Within ML-DFT-r2SCAN, V_La⁰ in La3NiRu in Pmmn (lanthanum-rich environment) is found to have a defect formation energy of 2.00 eV.
Within ML-DFT-r2SCAN, V_Ir⁰ in Mg5Cu3BiIrRh in R3m (iridium-rich environment) is found to have a defect formation energy of 0.82 eV.
V_O⁰ in Ca2NiIrO6 in P21/c (oxygen-rich environment) was studied in ML-r²SCAN+U, where its defect formation energy equals 3.21 eV.
Within ML-DFT-r2SCAN, V_Ge⁰ in Fe2Ni2Ge5 in P21/m (germanium-rich environment) is found to have a defect formation energy of 1.14 eV.
Within ML-DFT-r2SCAN, V_S⁰ in ordered InGa0.5Al0.5S3 in C2/c (sulfur-rich environment) is found to have a defect formation energy of 1.80 eV.
Within ML-r²SCAN+U, a neutral W vacancy in WO2 in P42/mnm (W-rich) is found to have a defect formation energy of 2.17 eV.
Within ML-DFT-r2SCAN, a neutral Mg vacancy in Mg5In8Sn in I-4 (Mg-rich) is found to have a defect formation energy of 0.47 eV.
Within ML-DFT-r2SCAN, V_S⁰ in SrHfSnS5 in P212121 (sulfur-rich environment) is found to have a defect formation energy of 1.18 eV.
A neutral S vacancy in Sr3Sn2S5 in P1 (S-rich) was studied in ML-r²SCAN+rVV10, where its defect formation energy equals 3.02 eV.
Within ML-DFT-r2SCAN, V_K⁰ in KGe2(AsO4)3 in R-3 (potassium-rich environment) is found to have a defect formation energy of 6.18 eV.
Within ML-DFT-r2SCAN, a neutral Y vacancy in YOsC2 in Amm2 (Y-rich) is found to have a defect formation energy of 4.41 eV.
Within ML-DFT-r2SCAN, V_Ag⁰ in Ba3RhAg3 in Cmcm (silver-rich environment) is found to have a defect formation energy of 0.56 eV.